cubic ordered Al0.75In0.25 (space group No. 221) by ML-DFT (r2SCAN) -> mean linear thermal expansion at 300 K 22.3 ppm/K
CdSe/In0.25Ga0.75Sb on In0.125Ga0.875Sb(110) by ML-HSE06 + spin-orbit coupling (remark: this method failed a lab check) -> electron barrier from the first layer into the second 0.55 eV